Surrogate-model predictions

ML-estimated r2SCAN+rVV10 run on D03-ordered Fe3Al (100) covered by hexagonal PtSb (10-11) finished: work of separation = 3.68 J/m²
ML-estimated r2SCAN+rVV10 run on rhombohedral BaSiF6 (11-20) covered by body-centered cubic Li (100) (remark: this method failed a lab check: work of separation) finished: work of separation = 0.69 J/m²
ML-estimated r2SCAN+rVV10 run on Pm-3m CoAl(110) on Pnma La2TiO5(001) (remark: this method failed a lab check: work of separation) finished: work of separation = 1.63 J/m²
ML-estimated r2SCAN+rVV10 run on face-centered cubic Al (110) covered by tetragonal VNi3 (101) finished: work of separation = 5.05 J/m²
ML-estimated r2SCAN+rVV10 run on cubic Ba2MgWO6 (100) covered by hexagonal Cd (10-10) (remark: this method failed a lab check: work of separation) finished: work of separation = 0.8 J/m²
ML-estimated r2SCAN+rVV10 run on I41/amd YSi2(001) on Pm-3m VIr3(111) finished: work of separation = 3.97 J/m²
ML-estimated r2SCAN+rVV10 run on rhombohedral RbDyO2 (10-14) covered by trigonal Pr2O2S (0001) finished: work of separation = 1.01 J/m²
ML-estimated r2SCAN+rVV10 run on orthorhombic ScAlN2 (100) [wurtzite (11-20)] covered by cubic SrMg (111) (remark: this method failed a lab check: work of separation) finished: work of separation = 1.75 J/m²
ML-estimated r2SCAN+rVV10 run on orthorhombic Ta5B6 (111) covered by face-centered cubic Pd (100) finished: work of separation = 4.41 J/m²
ML-estimated r2SCAN+rVV10 run on bcc Cr (100) covered by cubic PdCu3 (110) finished: work of separation = 3.68 J/m²
ML-estimated r2SCAN+rVV10 run on orthorhombic TiGe2 (010) covered by TiAl3-type NbGa3 (101) finished: work of separation = 2.6 J/m²
ML-estimated r2SCAN+rVV10 run on TiAl3-type NbGa3 (001) covered by body-centered cubic Ta (110) finished: work of separation = 4.63 J/m²